{"formula": "C7H14Cl2O3", "sg": "Pmn2_1, no. 31", "xc": "ML-r2SCAN+rVV10 shifted to the HSE06 gap", "energy at which direct absorption first reaches 10 per micrometre [eV]": 7.55}